Machine-learning estimates, not calculations

{"compound": "monoclinic HfO2", "space_group": "P21/c", "system": "Se on O's site next to Y on Hf's site", "method": "ML-HSE06 hybrid DFT", "remark": "shallow levels aren't counted", "transition level above valence band (+7/+5) [eV]": 0.53}
{"compound": "alpha-aluminum(III) oxide", "space_group": "R-3c", "system": "Zn–Ca complex (ZnAl–CaAl)", "method": "ML-predicted HSE06 hybrid DFT", "binding energy (positive if they attract) (Fermi level at mid-gap) [eV]": -0.44}
{"compound": "4H-SiC", "space_group": "P63mc", "system": "Cl on Si's site next to Ga on Si's site", "method": "ML-predicted HSE06 hybrid DFT", "binding energy (positive if they attract) (Cl_Si(0) + Ga_Si(-1) → Cl_Si–Ga_Si(-1)) [eV]": 0.29}